Estimates, from a fitted model

Columns: ML-estimated Debye temperature [K]; ML-estimated thermal conductivity [W/(m K)]; ML-estimated polycrystalline bulk modulus [GPa]; ML-estimated melting point T_m [K]; ML-estimated enthalpy of formation [eV/at.]
Mo4.35Re0.65Si3, 483 12.4 247 2305 -0.38
Ti0.82Ta0.1Al1.07Ga0.01, 511 24.0 115 1744 -0.40
Mo5Si0.66P2.34 (space group I4/mcm, No. 140), 436 11.4 252 2071 -0.48
Hf2AlCsS6, 227 1.14 32.3 1631 -1.72
ZnAsAu5, 145 19.6 115 923 -0.04
TmGePd, 272 13.5 119 1830 -1.02
Rh0.95In0.05S, 333 5.6 148 1455 -0.48
Nd0.03La0.97CuSb2 (space group P4/nmm, No. 129), 232 16.8 73 1463 -0.81